Within ML-HSE06 with spin–orbit coupling, Hg$_x$Mg$_{1-x}$Te (x = 0.625)/Hg$_{0.375}$Cd$_{0.625}$Se$_{0.5625}$Te$_{0.4375}$, strained to CdTe (001) (remark: this method failed a lab check) is found to have a band offset VBM(Hg$_{0.625}$Mg$_{0.375}$Te) − VBM(Hg$_{0.375}$Cd$_{0.625}$Se$_{0.5625}$Te$_{0.4375}$) of 0.1 eV.
the rock-salt NbN(100)/AlGaAs$_2$(100) [zincblende (110)] interface was studied in ML-r2SCAN+rVV10 with HSE06 band edges (remark: this method failed a lab check), where its n-type SBH equals 1.2 eV.
A (100)-oriented surface of CsLaNb$_2$O$_7$ (space group P2$_1$, no. 4) was studied in ML-r2SCAN, where its surface formation energy equals 0.2 J m⁻².
Within ML-r2SCAN, Zr$_3$Ni$_{12}$Sn (space group C2, no. 5) is found to have a plasma frequency of 2.1 eV.
Within ML-r2SCAN, a (001)-oriented surface of Sc$_2$HfNbN$_4$ (space group P2/m, no. 10) is found to have a surface formation energy of 2.3 J m⁻².
Sc$_2$BeSn$_2$PtSe$_8$ (space group P$\bar{1}$, no. 2) was studied in ML-r2SCAN, where its high-frequency dielectric constant ε$_∞$ (r2SCAN) equals 12.
Within ML-r2SCAN, an amorphous SiO$_2$–HfO$_2$ dielectric stack incorporating a layer of La–Ti–O with cation fractions of 75% La and 25% Ti (remark: a learned potential made the glass; this method failed a lab check; the HfO2 is largely crystalline) is found to have a V$_{th}$ shift of -0.50 V.
the interface between W$_3$Mn and Al$_2$O$_3$, with 7 interfacial O atoms per nm² was studied in ML-r2SCAN (remark: a learned potential made the glass; this method failed a lab check), where its Φ$_m$,eff equals 4.8 eV.
Within ML-r2SCAN with HSE06 band edges, a Lu$_5$Si$_3$ contact to Si(111), with interfacial Ti (remark: this method failed a lab check) is found to have an n-type SBH of 0.2 eV.
a-Se$_{0.4}$Sb$_{0.31}$Te$_{0.19}$As$_{0.1}$ was studied in ML-r2SCAN+rVV10 (remark: a learned potential made the glass), where its energy of formation ΔE$_f$ equals -0.1 eV per atom.
Within ML-r2SCAN, Mg2La on BP(110) is found to have an interfacial energy γ of -0.1 J m⁻².
Within ML-r2SCAN with HSE06's shift, a-Ta$_{0.52}$Zn$_{0.32}$Hf$_{0.16}$O$_{1.94}$ (remark: a learned potential made the glass; this method failed a lab check) is found to have an estimated optical band gap (Tauc) of 4.8 eV.